At the ML-r2SCAN+rVV10 level, KLiThF6 [P-31c, No. 163] shows a hole mass of 19 m_e.

According to ML-r2SCAN+rVV10, RbPdPSe4 [I4/mcm, No. 140] has a hole mass of 1.8 m_e.

At the ML-r²SCAN level, AuCu2Sc3Se6 [C2/m, No. 12] shows a hole mass of 0.5 m_e.

At the ML-r²SCAN level, Sr4SnSe5 [I4/mmm, No. 139] shows a hole mass of 0.15 m_e.

At the ML-r2SCAN+rVV10 level, KAgCl4 [P2/c, No. 13] shows a hole mass of 3 m_e.

According to ML-r²SCAN, Ba3Pb3Mo2N8 [P212121] has a hole mass of 3 m_e.

At the ML-r²SCAN level, Sr5NpN5 [C2, No. 5] shows a hole mass of 4 m_e.

At the ML-r2SCAN+U level, Al3Fe2O5F7 [C2, No. 5] shows a hole mass of 6 m_e.

According to ML-r²SCAN, Li6OSI2 [Fm-3m, No. 225] has a hole mass of 1.8 m_e.

At the ML-r²SCAN level, Ti2Zn2As3PO12 [C2/c, No. 15] shows a hole mass of 6 m_e.

At the ML-r2SCAN+rVV10, averaged at 300 K level, digallium trisulfide [Pmmn, No. 59] shows a mean hole mass of 1.2 mₑ.

At the ML-r2SCAN+rVV10 level, Nd3N2SeBr [Pnma, No. 62] shows a hole mass of 1.3 m_e.

At the ML-r²SCAN level, Sr2Zn2O2TeS [P3m1, No. 156] shows a hole mass of 0.6 m_e.

According to ML-r²SCAN, Cs2BaP2O7 [P21] has a hole mass of 14 m_e.

According to ML-r²SCAN, ZrPtGe [F-43m, No. 216] has a hole mass of 0.8 m_e.

At the ML-r²SCAN level, RbRaLaTlF8 [P-1, No. 2] shows a hole mass of 8 m_e.

At the ML-r²SCAN level, Ba2SeO5 [I4mm, No. 107] shows a hole mass of 3 m_e.

At the ML-r²SCAN level, GaNdAuS3 [Cmcm, No. 63] shows a hole mass of 1.1 m_e.

According to ML-r2SCAN+rVV10, Li2HgGeSe4 [I-42m, No. 121] has a hole mass of 0.9 m_e.

According to ML-r2SCAN+rVV10, AlVS4 [I222, No. 23] has a hole mass of 1.7 m_e.

At the ML-r2SCAN+rVV10 level, Ni2HfZrS6 [Fdd2] shows a hole mass of 1.4 m_e.

At the ML-r²SCAN level, NaGa(SeO4)2 [C2/m, No. 12] shows a hole mass of 2.5 m_e.

According to ML-r²SCAN, GaSn2MoF7 [P-3m1, No. 164] has a hole mass of 5 m_e.

At the ML-r2SCAN+U+rVV10 level, Cs2RbVI6 [Fm-3m, No. 225] shows a hole mass of 2.5 m_e.